These calculated values have been blurred a little, so none is exact.

At the approximate r2SCAN level, the energy relative to the main interface site (in place of Ge, in the fourth atomic layer of Ge) for B in place of Ge at the interface of GaAs on Ge(110) (1.46×10¹⁴ per cm²) is 0.0 eV.
With exchange and correlation described by approximate HSE06, the energy relative to the main interface site (as an interstitial, in the interface) for interstitial lithium at the interface of silicon grown on (001)-oriented Si0.75Ge0.25 (1.66×10¹⁴ per cm²) (remark: the alloy is an ordered stand-in) is 0.0 eV.
In this work, the energy relative to the main interface site (as an interstitial, in the interface) for interstitial sodium at the interface of germanium grown on (001)-oriented Si0.25Ge0.75 (1.59×10¹⁴ per cm²) (remark: the alloy is an ordered stand-in) at the approximate HSE06 level is about -0.06 eV.
System: Bi_Ge at the GaAs/Ge(110) heterointerface (1.46×10¹⁴ per cm²); functional: approximate r2SCAN; energy relative to the main interface site (in place of Ge, in the first atomic layer of Ge): about -0.03 eV.
This section concerns Be_Ge at the GaAs/Ge(001) heterointerface (1.55×10¹⁴ per cm²), whose energy relative to the main interface site (in place of Ge, in the first atomic layer of Ge) in approximate r2SCAN is 0.01 eV.
Note that the approximate r2SCAN energy relative to the main interface site (in place of Ge, in the interior of Si0.75Ge0.25) for C in place of Ge or Si at the interface of Si on Si0.75Ge0.25(001) (1.66×10¹⁴ per cm²) (remark: the alloy is an ordered stand-in) is about 0.09 eV.
The table lists the approximate r2SCAN energy relative to the main interface site (in place of Si, in the second atomic layer of Si) for S replacing Ge or Si at the interface between Ge and the Si(111) substrate (1.95×10¹⁴ per cm²) as -0.03 eV.
Note that the approximate HSE06 energy relative to the main interface site (in place of Ge, in the interior of Ge) for C replacing Ge or Si at the interface between Ge and the Si(001) substrate (1.69×10¹⁴ per cm²) is 0.41 eV.
Approximate r2SCAN | Fe_Al or Fe_Ga at the AlN/GaN(0001) interface (2.85×10¹⁴ per cm²) | energy relative to the main interface site (in place of Al, in the second atomic layer of AlN) | 0.0 eV
The short answer is that the approximate r2SCAN energy relative to the main interface site (in place of Si, in the third atomic layer of Si) for Pb replacing Ge or Si at the interface between Ge and the Si(110) substrate (1.59×10¹⁴ per cm²) is about 0.07 eV.
If approximate r2SCAN is used for Cl as an interstitial at the interface of In0.25Ga0.75As on GaAs(001) (1.56×10¹⁴ per cm²), the resulting energy relative to the main interface site (as an interstitial, in the interface) is about 0.0 eV.
Turning to O_As or O_P at the In0.5Ga0.5As/InP(001) interface (1.43×10¹⁴ per cm²), the approximate HSE06 energy relative to the main interface site (in place of As, in the interior of In0.5Ga0.5As) amounts to 0.17 eV.
Note that the approximate HSE06 energy relative to the main interface site (in place of N, in the interior of GaN) for As substituting for N at the Al0.25Ga0.75N/GaN(0001) heterointerface (2.85×10¹⁴ per cm²) is 0.01 eV.
Question: For Pb replacing Ge or Si at the interface between Ge and the Si(111) substrate (1.95×10¹⁴ per cm²), what is the energy relative to the main interface site (in place of Si, in the sixth atomic layer of Si) in approximate r2SCAN? Answer: about 0.05 eV.
The entry for Zn in place of Ga or In at the interface of In0.5Ga0.5As on InP(001) (1.43×10¹⁴ per cm²) records the approximate HSE06 energy relative to the main interface site (in place of In, in the first atomic layer of InP) as 0.01 eV.
